Surrogate-model predictions

Compound  Method  Remark  Work of separation [J/m²]
Fm-3m ScS(100) on Pnma Ni3B(010)  ML-predicted r2SCAN+rVV10  -  2.73
cobalt monoboride (001) with a Zr₅Si₃(0001) overlayer  ML-predicted r2SCAN+rVV10  -  4.07
P63/mmc Ti3SiC2(0001) on P-31m SrSb2O6(11-20)  ML-predicted r2SCAN+rVV10  this method failed a lab check: work of separation  5.1
Nb₄O₅(100) with a ZrRh₃(111) overlayer  ML-predicted r2SCAN+rVV10  -  4.05
Cu₃VS₄(110) with a hafnium dodecaboride (100) overlayer  ML-predicted r2SCAN+rVV10  this method failed a lab check: work of separation  1.34
Pmn21 Cu2ZnSiS4(110) on P42/mnm CoF2(100)  ML-predicted r2SCAN+rVV10  -  0.37
HoTl(110) with an Ir₂Si(100) overlayer  ML-predicted r2SCAN+rVV10  -  3.88
Ti₅Se₄(100) with a Nb₃B₄(001) overlayer  ML-predicted r2SCAN+rVV10  -  1.87
R-3m RbErS2(0001) on I4/mmm Ba3In2O6(001)  ML-predicted r2SCAN+rVV10  -  0.28
potassium peroxide (110) with a Ru₄Si₃(001) overlayer  ML-predicted r2SCAN+rVV10  this method failed a lab check: work of separation  2.09
Pt₂Ge(101̄0) with a Sr₂Ru₃O₁₀(100) overlayer  ML-predicted r2SCAN+rVV10  -  1.53
strontium yttrium oxide (100) with a Co₂AlSi₂(0001) overlayer  ML-predicted r2SCAN+rVV10  this method failed a lab check: work of separation  1.09
Tl(0001) on TiSi(001) (FeB structure)  ML-predicted r2SCAN+rVV10  this method has passed no lab check, and failed one on pairs that react  1.32
nickel(110) with a cobalt monosilicide (110) overlayer  ML-predicted r2SCAN+rVV10  -  4.79
rhombohedral alumina(011̄2) with a vanadium dihydride (110) overlayer  ML-predicted r2SCAN+rVV10  this method failed a lab check: work of separation  1.36
silicon(110) with a HfMo₂(110) overlayer  ML-predicted r2SCAN+rVV10  this method failed a lab check: work of separation  4.59
Cr₅B₃(001) with a titanium diantimonide (101) overlayer  ML-predicted r2SCAN+rVV10  -  3.75
Ru(0001) on ZrO2(111) (baddeleyite structure)  ML-predicted r2SCAN+rVV10  this method failed a lab check: a work of adhesion's change between two substrates  1.53
indium monotelluride (110) with a titanium disilicide (111) [Fddd] overlayer  ML-predicted r2SCAN+rVV10  -  0.92
Pm-3m Ti3AlN(110) on P4/nmm ThOSe(001)  ML-predicted r2SCAN+rVV10  this method failed a lab check: work of separation  1.81
ruthenium diantimonide (010) with an iron diarsenide (001) overlayer  ML-predicted r2SCAN+rVV10  -  2.06
lead sulfide (111) with a zinc chloride (100) overlayer  ML-predicted r2SCAN+rVV10  -  0.31
InGaP₂(001) [zincblende (100)] with a Rb₂CaH₄(001) overlayer  ML-predicted r2SCAN+rVV10  -  0.61
fluorite-structured ceria(111)/ruthenium aluminide (110) interface  ML-predicted r2SCAN+rVV10  this method failed a lab check: a work of adhesion's change between two substrates  2.02